Estimated by a model fitted to DFT

compound; functional; remark; work of separation [J/m²]
HoHg(110) (Pm3̄m)/TiH₂(112) (I4/mmm) interface; ML-estimated r2SCAN+rVV10; -; 2.08
Pt₅Se₄(001) (P2₁/c)/RuAl(110) (Pm3̄m) interface; ML-estimated r2SCAN+rVV10; -; 2.26
Ti₅Si₄(001) (P4₁2₁2)/V₃Sb(110) (Pm3̄n) interface; ML-estimated r2SCAN+rVV10; -; 4.93
Mg(0001) (P6₃/mmc)/PrPt₂(110) (Fd3̄m) interface; ML-estimated r2SCAN+rVV10; -; 2.52
Pm-3m ScPt(110) on Ibam SiS2(100); ML-estimated r2SCAN+rVV10; this method failed a lab check: work of separation; 0.47
SrPd₅(101̄0) (P6/mmm)/TiSb₂(101) (I4/mcm) interface; ML-estimated r2SCAN+rVV10; -; 3.03
RuAl(110)/TiAl-terminated Ti₃AlC(111) interface; ML-estimated r2SCAN+rVV10; this method has passed no lab check, and failed one on pairs that react; 4.83
Na(110) (Im3̄m)/BaS(100) (Fm3̄m) interface; ML-estimated r2SCAN+rVV10; this method failed a lab check: work of separation; 0.27
Mg₂Ge(110) (Fm3̄m)/RbYS₂(101̄4) (R3̄m) interface; ML-estimated r2SCAN+rVV10; -; 0.8
TmAu(100) (Pm3̄m)/Mo₂N(101) (I4₁/amd) interface; ML-estimated r2SCAN+rVV10; -; 3.61
Cmcm VB(001) on R-3m MoB2(10-11); ML-estimated r2SCAN+rVV10; -; 5.03
YPtSb(110) (F4̄3m)/SnO₂(110) (P4₂/mnm) interface; ML-estimated r2SCAN+rVV10; -; 2.07